Properties predicted by machine learning for known or invented materials (not first-principles results).

When a NbCr2 contact to ZnSe (001) is calculated with ML-r2SCAN with HSE06 band edges (remark: this method failed a lab check), the Schottky barrier Φ_n is 1.2 eV.
When P63/mcm Y5Si3(10-10) on P63/mmc AgCoO2(0001) is calculated with ML-r2SCAN+rVV10 with HSE06 band edges (remark: this method failed a lab check), the Schottky barrier Φ_n is 0.9 eV.
We ran ML-r²SCAN on YTaZn2N4 [C2/c] and found that its high-frequency relative permittivity is 6.6.
When amorphous Si30.1B5.3La2.7O41.5N20.4 is calculated with ML-r2SCAN+rVV10 (remark: a learned potential made the glass), the density is 2.8 g/cm^3.
We ran ML-r²SCAN on Rb7Zr12Nb5O40 [C2/m] and found that its static dielectric constant is 18.
When Va_Nb in Cu2Nb4O11 [Cc] is calculated with ML-HSE (remark: further charges may be stable), the (0/+) charge transition level above the VBM is 0.2 eV.
We ran ML-r²SCAN on a Ni contact to AlGaN2 (10-10) and found that its interface energy per unit area is 2.3 J/m^2.
When crystalline Zr3Mo on an amorphous HfSiO4 substrate, interfacial oxygen 7 nm⁻² is calculated with ML-r²SCAN (remark: a learned potential made the glass; this method failed a lab check), the Φ_m,eff is 3.8 eV.
When Ti7SiN8 [Fm-3m] is calculated with ML-r²SCAN, the direction-averaged coefficient of linear thermal expansion (CLTE) at 300 K is 8 10⁻⁶/K.
When Va_O (q = 0) in K4GaAl2Si3O12Br [Cc] (O-rich) is calculated with ML-r²SCAN, the E_f is 5.1 eV.
We ran ML-HSE06 with spin–orbit coupling on the Al0.75In0.25N/Al0.9375In0.0625N heterojunction, (10−10) orientation, at the in-plane lattice constant of ZnO (remark: this method failed a lab check) and found that its conduction band offset ΔE_c (positive if lower in the first layer) is 0.8 eV.
We ran ML-r2SCAN+rVV10, quasi-harmonic to first order on CaY3Te2 [Immm] and found that its mean linear thermal expansion coefficient at 300 K from r2SCAN is 13 10⁻⁶/K.